Rough figures, taken from calculations and perturbed at random.

For the E$_b$ (neutral defects, energy cost of separating the pair) for a fluorine dopant on a nitrogen site paired with a germanium dopant on a gallium site in wurtzite gallium mononitride (P6$_3$mc), the approximate HSE06 value is about 1.23 eV.
This section concerns In$_{0.25}$Ga$_{0.75}$As on (001) GaAs with Bi substitution for As at the interface (1.56×10¹⁴ per cm²), whose energy to transfer the dopant from the In$_{0.25}$Ga$_{0.75}$As interior to the interface in approximate r2SCAN is about 0.02 eV.
The approximate HSE06 data give the E$_b$ (neutral defects, energy cost of separating the pair) for a magnesium dopant on a silicon site paired with a magnesium dopant on a silicon site in 4H-carborundum (remark: Mg_Si–Mg_Si can rearrange into a lower defect) as 0.19 eV.
In the approximate HSE06 description of vacancy-assisted diffusion of substitutional sodium on beryllium sites in wurtzite beryllium monoxide (triply negative) (remark: The guest and the vacancy have formal charges of one sign, so they may repel, and be kept together only by the definition), the migration energy in the (0 0 1) plane is 1.6 eV.
With approximate r2SCAN, the interface segregation energy E$_{seg}$ with respect to bulk Si for substitutional Ga on Ge or Si sites at the Si/Si$_{0.75}$Ge$_{0.25}$(001) heterointerface (1.66×10¹⁴ per cm²) (remark: the alloy is an ordered stand-in) is about -0.15 eV.
In this work, the ε(6+/5+) − E$_v$ for a chlorine dopant on an oxygen site paired with a nitrogen dopant on an oxygen site in baddeleyite (zirconium(IV) oxide) (remark: Cl_O–N_O(+6) may not be converged; Cl_O–N_O(+5) may not be converged) at the approximate r2SCAN level is -0.19 eV.
The approximate r2SCAN+rVV10 with HSE06 band edges value of the VBM of NaLuS$_2$ relative to SnO for NaLuS$_2$(10$\bar{1}$4)/SnO(001) is -1.1 eV.
If approximate HSE06 + spin-orbit coupling is used for the In$_{0.75}$Ga$_{0.25}$As$_{0.5625}$P$_{0.4375}$/In$_{0.75}$Al$_{0.25}$P heterojunction on GaAs$_{0.5625}$Sb$_{0.4375}$(110), the resulting VBM of In$_{0.75}$Ga$_{0.25}$As$_{0.5625}$P$_{0.4375}$ relative to In$_{0.75}$Al$_{0.25}$P is 0.4 eV.
The predicted E$_b$ (neutral defects, energy cost of separating the pair) for a carbon dopant on an aluminum site paired with a vacant oxygen site in corundum (aluminum(III) oxide) (remark: C_Al–v_O can rearrange into a lower defect), using approximate HSE06, is about 2.51 eV.
Applied to Zr on Hf's site next to interstitial O in HfO2 (Pca21), approximate HSE06 gives the metastable E$_c$ − ε(-/2-) as 4.0 eV.
With exchange and correlation described by approximate HSE06, the E$_c$ − ε(3+/+) for interstitial carbon paired with a fluorine interstitial in 4H-carborundum (remark: the host may rearrange around C_i–F_i(+3); the host may rearrange around C_i–F_i(+1)) is about 2.4 eV.
For aluminum interstitial migration in hexagonal boron nitride (triply positive), the approximate r2SCAN migration energy in the (0 0 1) plane is about 0.6 eV.
The lowest energy found relative to the nearest-neighbour configuration for defects 4.4 Å apart in charge state +2 that approximate r2SCAN assigns to a chlorine dopant on an oxygen site paired with a titanium dopant on a gallium site in monoclinic gallium sesquioxide is about -0.05 eV.
We consider I41md NbP(103) on R-3m CdCl2(0001) (remark: this method failed a lab check: a barrier's change between two metals on one substrate), for which the approximate r2SCAN+rVV10 with HSE06 band edges Φ$_{Bp}$ is 4.40 eV.
The table lists the approximate r2SCAN activation energy of diffusion for vacancy-assisted diffusion of substitutional germanium on titanium sites in hcp titanium as about 2.93 eV.
The table lists the approximate HSE06 metastable ε(4+/3+) − E$_v$ for a lanthanum dopant on a hafnium site paired with a sulfur dopant on an oxygen site in baddeleyite-type hafnium(IV) oxide (remark: the host may rearrange around La_Hf–S_O(+3); a level of La_Hf–S_O may be missing) as 0.18 eV.
